Surrogate-model predictions

Q: What does ML-estimated HSE06 give for La replacing a Hf atom beside Be in place of one Hf atom in monoclinic HfO2?
A: The binding energy (positive if they attract) (Be_Hf(+1) + La_Hf(0) → Be_Hf–La_Hf(+1)) is 1.73 eV.

Task: estimate the estimated r2SCAN result for interstitial O diffusion in AlN (P63mc) (wurtzite, charge +2).
Answer: migration barrier 2.33 eV

Q: What does surrogate r2SCAN give for fluorine migration by the vacancy mechanism in SiC (P63mc) (4H, on Si's site, paired with a vacancy of Si, charge -1)?
A: The long-range migration barrier is 6.01 eV.

Q: What does estimated hybrid DFT (HSE06) give for interstitial vanadium adjacent to silver on a lattice site in diamond cubic silicon (Fd-3m)?
A: The complex binding energy for EF at midgap (positive = bound) is 1.63 eV.

Q: What does estimated HSE06 give for one Zr atom in place of a host Al atom paired with Ba occupying one Al site at nearest-neighbour distance in α-Al2O3?
A: The binding energy (positive if they attract) (between neutral defects) is 5.51 eV.

Task: estimate the ML-HSE06 result for an extra Cu atom between lattice sites immediately neighbouring a single Sn atom replacing C in C (Fd-3m).
Answer: stabilization energy of the pair in Sn_C(0) + Cu_i(0) → Sn_C–Cu_i(0) 0.05 eV